Panel (b): Ba0.94Yb0.06, room-temperature ML-estimated linear thermal expansion coefficient 20.6 10⁻⁶/K. Panel (b): AgTiBr5, room-temperature ML-estimated linear thermal expansion coefficient 26.5 10⁻⁶/K. Panel (b): Na0.98Fe0.11Co0.89O2, room-temperature ML-estimated linear thermal expansion coefficient 10.2 10⁻⁶/K. Panel (b): triclinic Y2Te5O13 (P-1), room-temperature ML-estimated linear thermal expansion coefficient 12.4 10⁻⁶/K.